Surrogate-model predictions for possibly hypothetical materials:

According to ML-r2SCAN, Gd$_3$Ga$_5$O$_{12}$ (gadolinium gallium garnet) (No. 230) has a clamped-ion permittivity ε$_∞$ computed with the r2SCAN functional of 3.95.
According to ML-HSE06, HfZr$_2$As$_6$O$_{21}$ (No. 2) has an electronic contribution to the dielectric constant of 2.98.